Learned estimates of DFT results for materials that may not exist.

Task: estimate the ML-r²SCAN result for SrCuRuGe2 (#65).
Answer: reflectance at the dip 39 %

Q: What does ML-r²SCAN give for La8TiCo7Au8 (#12)?
A: The reflectance at the dip is 50 %.

Q: What does ML-r²SCAN give for Mg2CuZn3 (Fmmm)?
A: The reflectance at the dip is 71 %.

Q: What does ML-r²SCAN give for MnFe5CuPd9Rh12 (#123)?
A: The reflectance at the dip is 64 %.

Task: estimate the ML-r²SCAN result for YScCu4 (#216).
Answer: reflectance at the dip 43 %

Q: What does ML-r²SCAN give for Zr4TiV4N4 (P63/mmc)?
A: The reflectance at the dip is 50 %.

Q: What does ML-r2SCAN+rVV10 give for Sr4BiAuN (#107)?
A: The reflectance at the dip is 22 %.

Q: What does ML-r²SCAN give for Cr9Cu (#65)?
A: The reflectance at the dip is 50 %.

Q: What does ML-r²SCAN give for V4TiInN2 (#187)?
A: The reflectance at the dip is 51 %.

Q: What does ML-r²SCAN give for WPd3 (Pmmn)?
A: The reflectance at the dip is 59 %.

Task: estimate the ML-r²SCAN result for La4Al9GeP2Se2 (P2/m).
Answer: reflectance at the dip 42 %

Task: estimate the ML-r²SCAN result for Mg8GaCu2 (C2/m).
Answer: reflectance at the dip 78 %

Q: What does ML-r²SCAN give for HfSb (P213)?
A: The reflectance at the dip is 42 %.

Task: estimate the ML-r²SCAN result for Mg2RuAu (#225).
Answer: reflectance at the dip 48 %

Task: estimate the ML-r²SCAN result for Ba2Ca (#166).
Answer: reflectance at the dip 46 %

Task: estimate the ML-r²SCAN result for PrCuSb (#147).
Answer: reflectance at the dip 40 %

Task: estimate the ML-r²SCAN result for La2Co3Rh (#166).
Answer: reflectance at the dip 54 %

Task: estimate the ML-r²SCAN result for Au3SnS4 (#121).
Answer: reflectance at the dip 18 %

Q: What does ML-r2SCAN+rVV10 give for La4ScSe5 (#166)?
A: The reflectance at the dip is 10 %.

Q: What does ML-r2SCAN+rVV10 give for TaVSbTe6 (#15)?
A: The reflectance at the dip is 39 %.

Q: What does ML-r²SCAN give for Mg6Pt5Sb (Cmmm)?
A: The reflectance at the dip is 59 %.

Task: estimate the ML-r²SCAN result for SrCo5Ga (#123).
Answer: reflectance at the dip 51 %

Task: estimate the ML-r²SCAN result for Sc4Ni2AuGa (#166).
Answer: reflectance at the dip 34 %

Task: estimate the ML-r²SCAN result for SrRh2Ga2B (#123).
Answer: reflectance at the dip 38 %

Q: What does ML-r²SCAN give for Mg3Ir2P2 (#63)?
A: The reflectance at the dip is 36 %.

Q: What does ML-r²SCAN give for MoPtAg2 (P4/mmm)?
A: The reflectance at the dip is 57 %.

Task: estimate the ML-r²SCAN result for BaMgIn6 (P63/mmc).
Answer: reflectance at the dip 70 %

Task: estimate the ML-r²SCAN result for Ba2La (#166).
Answer: reflectance at the dip 55 %

Task: estimate the ML-r²SCAN result for Sr2MoRh (#225).
Answer: reflectance at the dip 45 %

Q: What does ML-r²SCAN give for YScIr2 (P4/mmm)?
A: The reflectance at the dip is 30 %.

Task: estimate the ML-r²SCAN result for Li2Cr2(PO4)3 (#2).
Answer: reflectance at the dip 7 %

Q: What does ML-r²SCAN give for YGa3Ag4SnPd (C2)?
A: The reflectance at the dip is 56 %.